Task: estimate the ML-r²SCAN result for Cu4 Ir3 Ni9 Tb6 [Fm-3m, No. 225].
Answer: LSPR quality factor −ε′/ε″ (λ = 633 nm) 0.2